Values estimated by a neural network for real and hypothetical materials (not calculations):

W3Zr2Ca3CO14 in P1, No. 1 by ML-HSE06 with spin-orbit coupling where it matters, over all directions -> electron effective mass 2.03 m_0
Mn3Cr2V in P4/mmm, No. 123 by ML-r²SCAN -> enthalpy of formation -0.10 eV/atom
RhInO3 in P63/mmc, No. 194 by ML-r²SCAN -> static k value 12.0
Cu2Sr7PN7 in P312, No. 149 by ML-r²SCAN -> m_h* 2.76 m_0
vanadium (110)–monolayer molybdenum diselenide interface by ML-r2SCAN+rVV10 -> work of separation without relaxation 1.80 J m-2
Pnma lithium phosphate (101)/R-3m Ca2AsI (10-14) heterointerface by ML-r2SCAN+rVV10 with HSE06 band edges -> valence band step from Ca2AsI to Li3PO4 -4.29 eV
MoNiO4 in Cmcm, No. 63, (001) face, from the bulk band edges by ML-HSE -> VBM depth below vacuum 7.91 eV
amorphous 94.2Y2O3-5.8HfO2 (mol%) by ML-r2SCAN+rVV10 (remark: a learned potential made the glass) -> material density 5.23 g/cm³
a-HfO2/Ru3Zr interface by ML-r²SCAN (remark: a learned potential made the glass) -> ideal work of separation with unrelaxed surfaces 2.96 J m-2
bilayer Cl2SeS2 by ML-r2SCAN+rVV10 (remark: this method failed a lab check) -> work of separation 0.222 J m-2
MnZnGeO4 in Pnma, No. 62 by ML-r2SCAN+U -> m_h* 7.3 m_0
In5LiSe8 in P-42m, No. 111 by ML-r2SCAN+rVV10 -> G-modulus 15.5 GPa
SrNiTa2Sb2 in Pm, No. 6 by ML-r²SCAN -> m_h* 0.74 m_0
amorphous 81.8Y2O3-12.7SiO2-5.5TiO2 (mol%) by an ML model of a learned potential -> mass density ρ_m 4.80 g/cm³
Nb2Se5 in Cmcm, No. 63, (023) face by an ML model of the study of adsorption in HSE06+D4 (starting from r2SCAN+rVV10's structures) -> HSE06-D4 adsorption energy of CO -0.46 eV
Lu2Fe12P7 in P-6, neutral P vacancy, P-rich by ML-r²SCAN -> energy of formation 2.77 eV
SnAlPt2Mg4 in P-6m2, No. 187 by ML-r2SCAN+rVV10 -> compression modulus 97 GPa
Ti4DyYbNa2O12 in Cc, No. 9 by ML-r2SCAN+U and HSE06 -> static k value 51.7
Ni5Ca6 in Cmmm, (111) surface by ML-r²SCAN -> workfunction 2.74 eV
La3Nd3Ge2Ru2Rh3 in P-3m1, No. 164 by ML-r²SCAN -> plasma frequency 2.71 eV
InSbSi2Te6 in P312, No. 149, (11-20) face by ML-r2SCAN+rVV10 -> VBM depth below vacuum 5.17 eV
Cu2AgAs3Se3 in Pmn21 by ML-r²SCAN -> predicted VBM–CBM gap 0.00 eV
two-layer Th2CuSe4 slab by ML-r2SCAN+rVV10 (remark: this method failed a lab check) -> work of separation 0.328 J m-2
Ta in Im-3m, dilute Mn solute by ML-r²SCAN -> solution energy E_sol (elemental solute reference) 0.27 eV
Pb2Rb2Ge2O7 in P-1, No. 2 by ML-r²SCAN -> isotope-pure κ_ph at T = 300 K, averaged over directions (BTE, r2SCAN) 1.05 W m-1 K-1
Si3O in Cmmm by ML-r²SCAN -> plasma frequency 1.48 eV
HgCu2SiSe4 in Pmn21, No. 31, substitutional F on the Se site, at the allowed chemical potentials that minimize its formation energy by ML-r2SCAN with HSE06 band edges (remark: further charges may be stable) -> midgap formation energy 1.12 eV
F-43m ZnTe(110) on Fm-3m CrN(100) by ML-r2SCAN+rVV10 with HSE06 band edges -> valence band step from CrN to ZnTe -0.09 eV
Y4TlKO4Te3 in P4/mmm, No. 123 by ML-r²SCAN -> predicted VBM–CBM gap 0.51 eV
amorphous As37Zr43Te20 by ML-r²SCAN (remark: a learned potential made the glass) -> static k value 21.0
BiSiTe3 in P-31m, No. 162 by ML-r2SCAN+rVV10 -> static k value 25.7
3C-SiC (001) with a ZrPt3 overlayer by ML-r²SCAN -> interface energy E_int 1.17 J m-2